Rough figures, taken from calculations and perturbed at random.

According to approximate r2SCAN with HSE06 band edges, the hole injection barrier for a PdBi2 contact on AlGaN2(10-10) (remark: this method failed its lab check) equals 2.0 eV.
In approximate DFT (r2SCAN), the energy at the top of the highest solute-atom jump associated with migration of the Sb_Ge–v_Ge pair in diamond-cubic Ge (charge state -2, unpaired electrons: 1) (remark: At the lowest form or the saddle a carrier is only weakly bound, and spreads over much of the supercell; The program warned of excitonic_instability at the lowest form or on the highest hop, so an electronic state may not be the lowest) is 0.17 eV.
The value we adopt for the approximate DFT (r2SCAN) energy at the top of the highest solute-atom jump of migration of the Sn_Y–v_Y pair in rhombohedral YOF (charge state -2) is 2.2 eV.
Our approximate hybrid DFT (HSE06) estimate of the E_bind for Fermi level in the middle of the gap (positive if bound) for a nearest-neighbor Sc_Si–v_Si pair in 4H-SiC (remark: Sc_Si–v_Si(-1) can rearrange into a lower defect; Sc_Si–v_Si can rearrange into a lower defect; v_Si can rearrange into a lower defect) is about 0.22 eV.
The approximate hybrid DFT (HSE06) prediction for the metastable (4+/3+) level's depth below the conduction band minimum of a nearest-neighbor Mg_Hf–N_O pair in ferroelectric orthorhombic HfO2 is about 6.2 eV.
The approximate hybrid DFT (HSE06) data give the E(solute at interface) − E(solute in bulk Al0.25Ga0.75As) for Bi incorporated on the As sublattice at the Al0.25Ga0.75As-on-GaAs(001) interface (1.56×10¹⁴ cm⁻²) as -0.06 eV.
Within approximate hybrid DFT (HSE06), the (0/1-) level's depth below the conduction band minimum for a nearest-neighbor Al_In–N_O pair in c-In2O3 comes to about 0.29 eV.
For the In0.5Ga0.5P/GaAs(001) heterojunction with an interfacial H interstitial (1.56×10¹⁴ cm⁻²), the approximate hybrid DFT (HSE06) E(solute at interface) − E(solute in bulk In0.5Ga0.5P) is 0.09 eV.
For the Ec(PbTiO3) - Ec(MgO) of the cubic PbTiO3(100)/cubic MgO(100) heterojunction, approximate r2SCAN+rVV10 with HSE06 band edges yields about -3.65 eV.
When a vertical LaOBr/PdSe2 heterostructure of monolayers is treated with approximate r2SCAN+rVV10 with HSE06 band edges, the Ec(LaOBr) - Ec(PdSe2) is about 1.9 eV.
